At the ML-DFT-PBEsol level, BaPPtSi₂ (I4mm, #107) shows a heat of formation of -0.79 eV per atom. At the ML-r²SCAN with hybrid band edges level, a GaN channel with an In₀.₈Sc₀.₂O₁.₅ dielectric (remark: a learned potential made the glass; this method failed a lab check) shows a conduction band offset (In₀.₈Sc₀.₂O₁.₅ relative to GaN) of -1.20 eV.